Estimated by a model fitted to DFT

ML-estimated r2SCAN+rVV10 predicts that F-43m LiZnN(110) on top of F-43m ZnSe(110) has a work of separation of 0.76 J/m².
ML-estimated r2SCAN+rVV10 predicts that P-3m1 La2O3(01-11) on top of Fm-3m ThO2(111) has a work of separation of 1.5 J/m².
ML-estimated r2SCAN+rVV10 predicts that I-42d CuAlS2(110) on top of Pna21 ZnCl2(010) has a work of separation of 0.64 J/m².
ML-estimated r2SCAN+rVV10 predicts that P-43m Cu3TaS4(110) on top of P-4m2 Si3Ge(112) [diamond structure (110)] has a work of separation of 1.17 J/m².
ML-estimated r2SCAN+rVV10 gives the KTaO3(110) (cubic perovskite structure)–Zr(0001) interface (remark: this method failed a lab check: a work of adhesion's change between two substrates) a work of separation of 2.25 J/m².
ML-estimated r2SCAN+rVV10 gives P63/mmc Hf(0001) on top of P-3m1 TiS2(0001) (remark: this method failed a lab check: work of separation) a work of separation of 3.25 J/m².
ML-estimated r2SCAN+rVV10 predicts that R32 Ni3S2(01-12) on top of Pnma CaZrO3(010) (remark: this method failed a lab check: work of separation) has a work of separation of 1.41 J/m².
ML-estimated r2SCAN+rVV10 gives Cmcm CrB(010) on top of Pa-3 PtAs2(100) (remark: this method failed a lab check: work of separation) a work of separation of 3.02 J/m².